These notes report only estimates from a machine-learned model of what the named methods would give, not calculations or measurements. Some random noise has been added.

Based on ML-predicted HSE06, the neutral binding energy (referenced to the two isolated neutral defects, positive if pairing is favoured) for the 1NN complex of the chlorine adatom with a single arsenic atom replacing S in 1L WS2 is estimated at about 1.46 eV.
Next is the CuZn(110)/MgO(110) stack with 0.83 ML of sulfur between the layers (remark: this method failed a lab check: a work of adhesion's change between two substrates), where ML-predicted r2SCAN+rVV10 puts the work of separation (relaxed, with the impurity staying on whichever surface gives the lower energy) at 1.0 J/m2.
The bulk-to-interface segregation energy that ML-predicted r²SCAN assigns to arsenic at a site normally held by Si at the interface between ZrGe and Si(111) (remark: an idealized interface) is -0.8 eV.
In the case of Be on Zr's site next to interstitial Pt in monoclinic ZrO2 (P21/c), the binding energy of the complex (positive = bound) for neutral defects from ML-predicted HSE06 is about 5.9 eV.
ML-predicted r²SCAN | one gold atom in an interstitial position at the interface that SiGe(001) forms with LaSi2 (remark: an idealized interface) | segregation energy (dopant energy at the best interface site minus that inside the semiconductor) | -3.56 eV
Turning to Cu(111) on SrF2(110) with 13.8 sulfur atoms per square nanometre trapped beneath the film (remark: not checked against measurements), the ML-predicted r²SCAN impurity-modified work of separation amounts to 0.16 J/m2.
Going by ML-predicted r²SCAN, the bulk-to-interface segregation energy for an interface between BaGe and Si(111) containing fluorine at an interstitial site (remark: an idealized interface) should be -3.5 eV.
System: a film of Rh(111) on CaCO3(10-14) with boron impurities at 7.5e14 cm⁻² at the interface (remark: this method failed a lab check: a work of adhesion's change between two substrates); functional: ML-predicted r2SCAN+rVV10; relaxed film-substrate work of separation: 0.92 J/m2.
